Compound  Space group  Case  Method  Result
monoclinic Br47 Cd9 Cs21 La2 Pb1  C2/m  -  ML-r2SCAN+rVV10  effective mass (holes) 6.1 m0
BaZn3O4  Cm  -  ML-r²SCAN  effective mass (holes) 2.49 m0
TlNiP3O9  R3  -  ML-r2SCAN+U  effective mass (holes) 7.1 m0
monoclinic Ca1 Cs1 Dy1 Se3  P2₁/c  -  ML-r2SCAN+rVV10  effective mass (holes) 0.94 m0
tetragonal Br4 I2 Te1 Tl2  I4/m  -  ML-r2SCAN+rVV10  effective mass (holes) 1.49 m0
monoclinic C₉H₁₃WO₄  Cc  -  ML-r2SCAN+rVV10  effective mass (holes) 20.2 m0
monoclinic Ba1 Na1 S4 V1  P2₁/m  -  ML-r2SCAN+rVV10  effective mass (holes) 1.28 m0
orthorhombic Ca1 O6 Pb1 Ti2  Pmc2₁  -  ML-r²SCAN  effective mass (holes) 1.15 m0
orthorhombic Be3 O1 S2  Cmc2₁  carriers: holes  ML-HSE06 with spin-orbit coupling where it matters, averaged at 300 K, over all directions  ⟨mh*⟩ (HSE06) 0.85 m0
C3H3O3N3  C2/c  -  ML-r2SCAN+rVV10  effective mass (holes) 5.3 m0
tetragonal Fr1 Mg1 Sb1  P4/nmm  -  ML-r2SCAN+rVV10  effective mass (holes) 0.68 m0
trigonal I6 In1 K1 Sn1  P312  -  ML-r2SCAN+rVV10  effective mass (holes) 3.5 m0
orthorhombic F4 Fe1 Li2  Pmmm  -  ML-r2SCAN+U  effective mass (holes) 31.0 m0
tetragonal As2 Li2 Mg1 Zn1  P4̄m2  -  ML-r²SCAN  effective mass (holes) 0.49 m0
monoclinic O6 Rb3 Sr2 U1  C2/m  -  ML-r²SCAN  effective mass (holes) 48 m0
CuZn2GaSe4  I-42m  -  an ML model of a calculation of effective masses (r2SCAN on HSE06's structure, without spin-orbit coupling)  mean hole effective mass mh* 0.78 m0